Zr₈Hf₁₀N₅O₁₅ (R3̄m) by ML-LDA → rigidity modulus 123 GPa
HfI2 (P63/mmc) by ML-r2SCAN+D4 → rigidity modulus 18.0 GPa
NiCuCa₂N₂ (Pmn2₁) by ML-r2SCAN → rigidity modulus 51 GPa
UInMgF₆ (P3̄1c) by ML-r2SCAN+U → rigidity modulus 11.8 GPa
Sc8AuAg2 (C2/m) by ML-r2SCAN → rigidity modulus 35.5 GPa
Ag₄BaSb₂ (P4/m) by ML-PBEsol → rigidity modulus 19.5 GPa
CaP₄Sb₁₂ (Im3̄) by ML-r2SCAN → rigidity modulus 18.6 GPa
ZrFeH3 (Cmcm) by ML-r2SCAN → rigidity modulus 84 GPa